ML estimates for possibly hypothetical materials.

| Crystal | Symmetry | Case | Theory | Remark | Result |
|---|---|---|---|---|---|
| polar orthorhombic hafnium dioxide | Pca2₁, no. 29 | fluorine at the oxygen position (F_{O}) | ML-HSE06 | further charges may be stable | trap level Et − Ev (+/0) 5.57 eV |
| KScPaSe₃ | Cmcm, no. 63 | - | ML-HSE06 | - | estimated band gap 0.14 eV |
| Mn₂PdPt₅ | Pbam, no. 55 | - | ML-r2SCAN | - | free-carrier plasma frequency 5.15 eV |
| LiMgCuAl | I-4m2 | (116) surface | ML-r2SCAN | - | surface energy per unit area 1.02 J m⁻² |
| ErZn11Al | C2/m | - | ML-r2SCAN | - | K0 96 GPa |
| SrSi4O9 | P321 | at 300 K | ML-r2SCAN | - | lattice thermal conductivity κ_pure of isotopically pure material 4.7 W/mK |
| LaAl0.75Sc0.25O3/BiAl0.5Ga0.5O3 on LaGaO3(001) | - | - | an ML model of a dielectric-dependent hybrid with spin–orbit coupling | this method failed a lab check | band offset VBM(LaAl₀.₇₅Sc₀.₂₅O₃) − VBM(BiAl₀.₅Ga₀.₅O₃) -0.86 eV |
| LaScO₃/AgNbO₃ heterojunction, strained to LaScO₃ (001) | - | - | an ML model of a dielectric-dependent hybrid with spin–orbit coupling | this method failed a lab check | band offset VBM(LaScO₃) − VBM(AgNbO₃) -0.90 eV |
| Cu₃Np₂O₈ | P1̄, no. 2 | - | ML-HSE06, on the structure from r²SCAN+U | - | high-frequency dielectric constant 4.80 |
| Mn₄Fe₂Pd₉Rh₁₅ | P1̄, no. 2 | - | ML-r2SCAN | - | free-carrier plasma frequency 3.13 eV |
| AcScPuO₆ | P3̄1c, no. 163 | - | ML-r²SCAN+U and HSE06 | - | static relative permittivity 18.0 |
| a-Ti₁₅.₄Te₁₃.₄B₅.₅O₆₅.₈ | - | - | ML-r2SCAN | a learned potential made the glass | static dielectric constant ε0 20.3 |